ML-r²SCAN+rVV10 predicts that Cs2PdAs4S8 (C2/c) has a modulus of elasticity in shear of 6.8 GPa.

ML-r²SCAN+rVV10 gives amorphous 88SiO2·12GeO2 (remark: a learned potential made the glass) a formation energy of -2.82 eV/atom.

ML-r²SCAN+rVV10 with HSE06 band edges gives the NbN(100)/single-layer GeSe junction (remark: this method failed a lab check) an electron barrier height of 0.46 eV.

ML-BEEF-vdW, on RPBE's structures gives the (221) surface of Rh3Be5 (Cmmm) an adsorption energy ΔE_O calculated with the BEEF-vdW functional of -1.54 eV.

ML-DFT-HSE06 gives I vacancy in Cs2TeI6 (P21/c) (remark: further charges may be stable) an E(+/0) - E_VBM of 1.05 eV.

ML-DFT-HSE06 predicts that a-Si0.47Al0.38La0.15O1.487N0.165 (remark: a learned potential made the glass) has an estimated band gap including tail states of 4.80 eV.

ML-DFT-r2SCAN gives dilute-limit W incorporation in α-Ta a solution energy E_sol (elemental solute reference) of -0.17 eV.

ML-r²SCAN+rVV10 gives Cs2RbCd2Cl7 (I4/mmm, No. 139) a m_e* of 0.46 m0.

ML-r²SCAN+rVV10 with HSE06 band edges predicts that P42/mnm FeF2(001) on I4/mmm Ca4P2O(001) has a valence band offset E_v(FeF2) − E_v(Ca4P2O) of -1.13 eV.

ML-r²SCAN+rVV10 predicts that Cc Cu2GeSe3(010) on I41/a BaMoO4(001), fit 2 (remark: this method failed a lab check) has an interface separation energy of 0.57 J m-2.

an ML model of a learned potential predicts that a-As6Sb34Te60 has a mass density of 5.99 g/cm^3.

ML-r²SCAN+rVV10 predicts that K3Ca6Mg4P15Se4 (C2, No. 5) has an incompressibility of 43.1 GPa.